Estimates for ideal, clean interfaces

ML-r2SCAN+rVV10 run on HfRu(110) (Pm-3m)/Ba2ZrO4(001) (I4/mmm) interface (remark: this method failed a lab check: work of separation) finished: work of interfacial separation = 1.14 J/m2
ML-r2SCAN+rVV10 run on KLaTe2(0001) (R-3m)/TeO3(01-12) (R-3c) interface finished: work of interfacial separation = 0.88 J/m2
ML-r2SCAN+rVV10 run on P63/mmc Pm(0001) on I41/amd TiO2(101) (remark: this method failed a lab check: work of separation) finished: work of interfacial separation = 2.29 J/m2
ML-r2SCAN+rVV10 run on Al(001)/YVO4(110) interface (remark: this method failed a lab check: a work of adhesion's change between two substrates) finished: work of separation (WoS) = 0.91 J/m2